Machine-learning estimates, not calculations

Formula  Symmetry  System  Functional  Remark  Result
wurtzite GaN  P63mc  Sc on Ga's site next to W on Ga's site  ML-HSE  shallow levels aren't counted  (+1/0) thermodynamic transition level above the valence band edge 2.9 eV
wurtzite beryllium oxide  P63mc, no. 186  defect pair of a substitutional La impurity at the Be site and the Li interstitial  ML-HSE  shallow levels aren't counted  (+2/0) thermodynamic transition level above the valence band edge 6.7 eV
zincblende SiGe  -  defect pair of a substitutional Ga impurity at the Si site and a substitutional S impurity at the Ge site, atomically ordered alloy  surrogate HSE  -  complex binding energy for neutral defects (energy released on pairing) 1.65 eV
m-hafnia  -  defect pair of a substitutional Ba impurity at the Hf site and a Hf vacancy  ML-HSE  shallow levels aren't counted  (-4/-6) thermodynamic transition level above the valence band edge 3.08 eV
wurtzite AlN  P63mc  interstitial Fe next to interstitial H  surrogate HSE  shallow levels aren't counted  (+1/0) thermodynamic transition level below the conduction band edge 2.84 eV
α-aluminum oxide  -  defect pair of a substitutional W impurity at the Al site and the H interstitial  surrogate HSE  -  complex binding energy for EF at the VBM (energy released on pairing) -1.2 eV
rhombohedral LAO  -  defect pair of a substitutional Ta impurity at the Al site and the H interstitial  surrogate HSE  -  complex binding energy for (Ta_Al-H_i)^{+1} from Ta_Al^{+2} + H_i^{-1} (energy released on pairing) 1.31 eV
zincblende boron nitride  F-43m, no. 216  Br hopping between interstitial positions, charge state -1  ML-r²SCAN  -  migration barrier 2.69 eV
cubic scandia  Ia-3, no. 206  defect pair of a substitutional Zr impurity at the Sc site and the C interstitial  ML-HSE  -  complex binding energy for (Zr_Sc-C_i)^{0} from Zr_Sc^{+1} + C_i^{-1} (energy released on pairing) 0.69 eV
TiO2  P42/mnm  Si migration by the interstitial mechanism, rutile, charge 0  surrogate r²SCAN  -  migration barrier 1.05 eV
bcc tungsten  Im-3m, no. 229  vacancy-mediated P diffusion on the W sublattice  estimated r²SCAN  -  migration barrier 1.87 eV
tungstenite (tungsten disulfide)  P63/mmc, no. 194  defect pair of a substitutional Hf impurity at the W site and a substitutional Ta impurity at the W site  estimated HSE  shallow levels aren't counted  (-2/-3) thermodynamic transition level above the valence band edge 1.11 eV
rhombohedral lithium tantalate  R3c, no. 161  As hopping between interstitial positions, charge state +1  estimated r²SCAN  -  migration barrier 0.91 eV
zincblende gallium phosphide  F-43m, no. 216  defect pair of a substitutional Zr impurity at the Ga site and the F interstitial  ML-HSE  shallow levels aren't counted  (+2/0) thermodynamic transition level below the conduction band edge 2.21 eV
HZO (HfZrO4)  Pc, no. 7  defect pair of a substitutional Al impurity at the Zr site and the Co interstitial, atomically ordered alloy  ML-estimated HSE  shallow levels aren't counted  (+4/+3) thermodynamic transition level above the valence band edge 0.57 eV
cubic Y2O3  Ia-3  B on Y's site next to interstitial Fe  ML-estimated HSE  shallow levels aren't counted  (+4/+3) thermodynamic transition level above the valence band edge 0.18 eV